Machine-learning estimates, not calculations

| formula | space group | system | method | remark | result |
|---|---|---|---|---|---|
| baddeleyite-type HfO2 | - | La-on-Hf substitution next to the V_Hf defect | estimated HSE06 | shallow levels aren't counted | transition level for 0/-1 relative to the VBM 1.12 eV |
| Hf0.5Zr0.5O2 in hafnia's polar orthorhombic form, with Hf and Zr in alternate (001) planes | - | Re on Hf's site next to interstitial Fe | ML-HSE06 | shallow levels aren't counted | transition level above valence band (-1/-2) 4.78 eV |
| 4H-SiC | - | H interstitial beside a Cr interstitial | surrogate HSE06 | shallow levels aren't counted | transition level above valence band (+2/+1) 0.55 eV |
| beta-Ga2O3 | C2/m | Ca on Ga's site next to interstitial N | ML-estimated HSE06 | shallow levels aren't counted | transition level above valence band (+2/+1) 0.47 eV |
| diamond (C) | - | complex of O in place of one C atom and a Na interstitial | ML-predicted HSE06 | shallow levels aren't counted | position of the 0/-1 level above the VBM 3.38 eV |
| 2H-WS2 | P63/mmc | single Cl atom replacing S and Ga at a site normally held by W side by side | surrogate HSE06 | shallow levels aren't counted | 0/-1 level, VBM-referenced 0.04 eV |
| zinc-blende GaAs | - | nearest-neighbour configuration of the Ga vacancy and Y at a site normally held by Ga | estimated HSE06 | shallow levels aren't counted | ε(-1/-2) above the valence band maximum 0.53 eV |
| 2H-WSe2 | - | N on Se's site next to Sn on W's site | estimated HSE06 | shallow levels aren't counted | -1/-2 level relative to the VBM 0.94 eV |
| zinc-blende GaP | - | complex of a single W atom replacing Ga and B occupying one Ga site at nearest-neighbour separation | ML-HSE06 | shallow levels aren't counted | transition level for 0/-1 relative to the VBM 1.91 eV |
| cubic BN | - | phosphorus atom occupying a boron site paired with substitutional zinc on the boron sublattice | estimated HSE06 | shallow levels aren't counted | transition level above valence band (+1/-1) 4.92 eV |
| α-quartz SiO2 | - | nearest-neighbor pair of a C_i interstitial and a F atom occupying an O site | surrogate HSE06 | shallow levels aren't counted | transition level above valence band (0/-1) 4.39 eV |
| zinc-blende SiGe | F-43m | one K atom in place of a host Ge atom and Cu at an interstitial site on neighbouring sites, an ordered alloy | surrogate HSE06 | shallow levels aren't counted | transition level above valence band (+2/+1) 0.07 eV |